Machine-learning estimates, not calculations

compound  symmetry  system  method  remark  result
CuAu-I ordered InGaAs2  P-4m2, No. 115  Na-S pair (Na_In–S_As), ordered alloy phase  estimated HSE06 hybrid DFT  -  binding energy (positive if they attract) (Fermi level at the valence band's top) 0.91 eV
CaF2  Fm-3m, No. 225  Sn-H pair (Sn_Ca–H_i)  ML-HSE06 hybrid DFT  -  binding energy (positive if they attract) (Sn_Ca(0) + H_i(+1) → Sn_Ca–H_i(+1)) 1.64 eV
4H-SiC  P63mc, No. 186  F-Ge pair (F_Si–Ge_Si)  ML-HSE06 hybrid DFT  -  binding energy (positive if they attract) (F_Si(+3) + Ge_Si(0) → F_Si–Ge_Si(+3)) 0.02 eV
C  Fd-3m  B on C's site next to interstitial Be  surrogate HSE06 hybrid DFT  shallow levels aren't counted  transition level above valence band (0/-1) 4.83 eV
wurtzite AlN  -  As-Co pair (As_N–Co_i)  ML-predicted HSE06 hybrid DFT  shallow levels aren't counted  transition level below conduction band (+2/+1) 3.75 eV
GaAs  F-43m  P migration by the interstitial mechanism, zinc-blende, charge +3  ML-predicted r2SCAN meta-GGA  -  migration barrier 1.45 eV
monoclinic HfO2  -  Mg-Na pair (Mg_Hf–Na_i)  ML-predicted HSE06 hybrid DFT  shallow levels aren't counted  transition level above valence band (+1/-1) 0.99 eV
alpha-quartz GeO2  P3121, No. 152  Hf-La pair (Hf_Ge–La_Ge)  ML-estimated HSE06 hybrid DFT  shallow levels aren't counted  transition level below conduction band (0/-1) 3.29 eV
corundum Al2O3  -  vacancy-assisted diffusion of substitutional As on O sites, q = +3  surrogate HSE06 hybrid DFT  -  migration barrier 2.62 eV
diamond-cubic Ge  Fd-3m  Se on Ge's site next to interstitial H  ML-estimated HSE06 hybrid DFT  -  binding energy (positive if they attract) (Fermi level at mid-gap) 1.24 eV
wurtzite GaN  P63mc, No. 186  Nb-H pair (Nb_Ga–H_i)  surrogate HSE06 hybrid DFT  -  binding energy (positive if they attract) (Nb_Ga(+1) + H_i(-1) → Nb_Ga–H_i(0)) 1.46 eV
2H-MoS2  P63/mmc, No. 194  Mg-vacancy pair (Mg_Mo–V_S)  surrogate HSE06 hybrid DFT  -  binding energy (positive if they attract) (Fermi level at mid-gap) 1.03 eV